Estimates, from a fitted model

For each compound: ML-estimated Debye temperature [K]; ML-estimated highest optical mode frequency [cm^-1]; ML-estimated volume per atom [Å³]; ML-estimated formation enthalpy [eV/atom]; ML-estimated shear modulus [GPa]
Zn0.87Ca0.13O | 393 598 12.60 -2.0 36.5
Mn3OsAs | 350 331 13.93 -0.15 72
titanium yttrium oxide Ti₄Y₂O | 353 440 18.50 -0.9 49.6
Li₀.₃TaS₁.₉₉Se₀.₀₁ | 257 442 18.39 -1.3 40.2
YAlCu₂ intermetallic | 308 263 16.87 -0.40 37.6
DyAl₂Au₃ intermetallic | 225 281 18.38 -0.69 38.6
Li0.88Nb3N3.2O0.8 | 464 706 10.68 -1.5 125
HoZn₂V₃ intermetallic | 323 272 16.64 -0.13 48.8